Estimated by a model fitted to DFT

W in interstitial configuration, q = +2 in ZnS [F-43m] (zinc-blende) was studied in ML-predicted r2SCAN, where its hopping barrier for long-range diffusion equals 1.1 eV.
Within surrogate r2SCAN, the -1 state of vacancy-mediated Br_O (V_O partner) in SiO2 (α-quartz) is found to have a kinetic barrier to long-range diffusion of 4.98 eV.
Within ML-estimated HSE06, the -2 state of In on the Si site paired with a Si vacancy in 3C-SiC is found to have an activation energy for migration of 4.37 eV.
Interstitial tellurium diffusion in CaF2 [Fm-3m] (fluorite-type, charge -2) was studied in surrogate HSE06, where its migration barrier equals 1.12 eV.